# Machine-learning estimates for materials that may not exist (not simulated directly)

formula; space group; method; refractive index
CaGa2Te4; No. 13; ML-r2SCAN and r2SCAN+rVV10; 2.94